{"formula": "Ge37Sb6Te57 glass", "xc": "ML-r2SCAN with HSE06's shift", "remark": "a learned potential made the glass; this method failed a lab check", "predicted Tauc-plot optical bandgap [eV]": 0.41}
{"formula": "(La2O3)0.91(Al2O3)0.09 glass", "xc": "ML-r2SCAN with HSE06's shift", "remark": "a learned potential made the glass; this method failed a lab check", "predicted Tauc-plot optical bandgap [eV]": 4.98}
{"formula": "amorphous As37Sb22Te27Se14", "xc": "ML-r2SCAN with HSE06's shift", "remark": "a learned potential made the glass; this method failed a lab check", "predicted Tauc-plot optical bandgap [eV]": 0.72}
{"formula": "W0.79Si0.13Al0.08O1.1N1.1 glass", "xc": "ML-r2SCAN with HSE06's shift", "remark": "a learned potential made the glass; this method failed a lab check", "predicted Tauc-plot optical bandgap [eV]": 3.02}
{"formula": "amorphous Al69Si26Hf5 oxynitride with 11% N", "xc": "ML-r2SCAN with HSE06's shift", "remark": "a learned potential made the glass; this method failed a lab check", "predicted Tauc-plot optical bandgap [eV]": 5.51}
{"formula": "Zr57Hf9Si34 glass", "xc": "ML-r2SCAN with HSE06's shift", "remark": "a learned potential made the glass; this method failed a lab check", "predicted Tauc-plot optical bandgap [eV]": 2.90}
{"formula": "amorphous Ge52Pb48 oxide", "xc": "ML-r2SCAN with HSE06's shift", "remark": "a learned potential made the glass; this method failed a lab check", "predicted Tauc-plot optical bandgap [eV]": 3.74}
{"formula": "(B2O3)0.379(GeO2)0.538(SiO2)0.083 glass", "xc": "ML-r2SCAN with HSE06's shift", "remark": "a learned potential made the glass; this method failed a lab check", "predicted Tauc-plot optical bandgap [eV]": 6.02}
{"formula": "Mo18Ge14P40Te28 glass", "xc": "ML-r2SCAN with HSE06's shift", "remark": "a learned potential made the glass; this method failed a lab check", "predicted Tauc-plot optical bandgap [eV]": 1.00}
{"formula": "amorphous Ba51Te37La12 oxide", "xc": "ML-r2SCAN with HSE06's shift", "remark": "a learned potential made the glass; this method failed a lab check", "predicted Tauc-plot optical bandgap [eV]": 3.84}
{"formula": "amorphous Ti58Al22Ta20 oxide", "xc": "ML-r2SCAN with HSE06's shift", "remark": "a learned potential made the glass; this method failed a lab check", "predicted Tauc-plot optical bandgap [eV]": 4.17}
{"formula": "(La2O3)0.55(ZrO2)0.217(SrO)0.124(TiO2)0.109 glass", "xc": "ML-r2SCAN with HSE06's shift", "remark": "a learned potential made the glass; this method failed a lab check", "predicted Tauc-plot optical bandgap [eV]": 4.79}